Estimates for ideal, clean interfaces

crystal	functional	remark	ideal work of separation (W<sub>sep</sub>) [J/m2]
niobium(110) on a Co-terminated cobalt monosilicide (111) substrate	ML-estimated r²SCAN+rVV10	this method has passed no lab check, and failed one on pairs that react	4.27
hafnium(0001) on a Si-terminated pentatungsten trisilicide (110) substrate	ML-estimated r²SCAN+rVV10	this method has passed no lab check, and failed one on pairs that react	3.69